## ZnO(0001̄)–ZrC interface
ML-r²SCAN with HSE06 band edges results
remark: this method failed a lab check
electron barrier: 0.07 eV

## CdSe(0001)–Pd₅In₃ interface
ML-r²SCAN with HSE06 band edges results
remark: this method failed a lab check
electron barrier: -0.01 eV

## Si(100)–ScAl₃ interface, with Al segregation
ML-r²SCAN with HSE06 band edges results
remark: this method failed a lab check
electron barrier: 0.30 eV

## AuCu3 on c-BN(110)
ML-r²SCAN with HSE06 band edges results
remark: this method failed a lab check
electron barrier: 2.59 eV

## AlGaSb₂(001)–Zr₃In interface
ML-r²SCAN with HSE06 band edges results
remark: this method failed a lab check
electron barrier: 0.41 eV

## ZnO(0001)–Nb₃Ir interface
ML-r²SCAN with HSE06 band edges results
remark: this method failed a lab check
electron barrier: -0.66 eV

## BeTe(110)–Cr₃Ga interface
ML-r²SCAN with HSE06 band edges results
remark: this method failed a lab check
electron barrier: 1.65 eV

## GaN(101̄0)–TiRe interface
ML-r²SCAN with HSE06 band edges results
remark: this method failed a lab check
electron barrier: 0.65 eV

## Ga₂AsP(001)–HfRh₃ interface
ML-r²SCAN with HSE06 band edges results
remark: this method failed a lab check
electron barrier: 0.99 eV

## Si(100)–TiSb₂ interface, with N segregation
ML-r²SCAN with HSE06 band edges results
remark: this method failed a lab check
electron barrier: 0.41 eV

## PdCoO2 on 6H-SiC(000-1)
ML-r²SCAN with HSE06 band edges results
remark: this method failed a lab check
electron barrier: 1.51 eV

## InAs(100)–MoNi₃ interface
ML-r²SCAN with HSE06 band edges results
remark: this method failed a lab check
electron barrier: -0.33 eV

## GaN(101̄0)–CuS₂ interface
ML-r²SCAN with HSE06 band edges results
remark: this method failed a lab check
electron barrier: 1.12 eV

## IrSn2 on CdZnTe2(110)
ML-r²SCAN with HSE06 band edges results
remark: this method failed a lab check
electron barrier: 0.71 eV

## 6H-SiC(0001)–Ni₃B interface
ML-r²SCAN with HSE06 band edges results
remark: this method failed a lab check
electron barrier: 1.16 eV

## Ge(111)–GdB₂ interface
ML-r²SCAN with HSE06 band edges results
remark: this method failed a lab check; 4f levels left out
electron barrier: 0.46 eV